Estimates, from a fitted model

The ML-estimated bandgap of SnZr0.62Ti0.38Se3 is 0.8 electron volts. The ML-estimated elastic constant C12 of Cd3Co2Al18 is 60 GPa. The ML-estimated bandgap of BTiTaO6 is 3.6 electron volts. The ML-estimated thermal conductivity of BaNd2S4 is 0.009 W/(cm K). The ML-estimated index of refraction of Cs2Ba2S3O12 is 1.59. The ML-estimated bandgap of LiNb3(LaO3)4 is 1.9 electron volts. The ML-estimated bandgap of BaNb0.95Ta0.05NO2 is 1.6 electron volts. The ML-estimated dielectric constant of LiSmTe2 is 12.1. The ML-estimated second-order elastic constant C11 of ZnSi is 130 GPa. The ML-estimated dielectric constant of Rb2ZnGeO4 is 7.4. The ML-estimated Debye temperature of LaSr0.58Ba0.42NiO4 is 416 kelvins. The ML-estimated Debye temperature of Fe0.635Rh0.365 is 380 kelvins. The ML-estimated bandgap of K6Si3As5 is 0.72 electron volts. The ML-estimated bandgap of Tb3Sb2I11Cl16 is 2.0 electron volts. The ML-estimated bandgap of I41/amd Y0.9Dy0.1VO4 is 3.7 electron volts. The ML-estimated bandgap of GeSn0.4Pb3.6Ga5O12 is 3.2 electron volts.